Q: What does ML-r2SCAN+rVV10 give for amorphous W34S24Se23Sb19 (remark: a learned potential made the glass)?
A: The mean bond length is 2.563 Å.

Task: estimate the ML-r2SCAN+rVV10 result for amorphous CaO–SiO2–PbO (37 mol% CaO, 33 mol% SiO2, 30 mol% PbO) (remark: a learned potential made the glass).
Answer: mean bond length 2.193 Å

Q: What does ML-r2SCAN+rVV10 give for amorphous S61Ta30La9 oxide (remark: a learned potential made the glass)?
A: The mean bond length is 1.858 Å.

Task: estimate the ML-r2SCAN+rVV10 result for amorphous Ca56B44 oxide (remark: a learned potential made the glass).
Answer: mean bond length 2.127 Å

Q: What does ML-r2SCAN+rVV10 give for amorphous Se62Pb16Te12Sb10 (remark: a learned potential made the glass)?
A: The mean bond length is 2.676 Å.

Q: What does ML-r2SCAN+rVV10 give for amorphous HfO2–ZrO2–Ta2O5 (56.8 mol% HfO2, 33.9 mol% ZrO2, 9.3 mol% Ta2O5) (remark: a learned potential made the glass)?
A: The mean bond length is 2.096 Å.

Task: estimate the ML-r2SCAN+rVV10 result for amorphous Se60As23Ge17 (remark: a learned potential made the glass).
Answer: mean bond length 2.409 Å

Q: What does ML-r2SCAN+rVV10 give for amorphous B39H61 at 1.506 g/cm³ (remark: a learned potential made the glass)?
A: The mean bond length is 1.719 Å.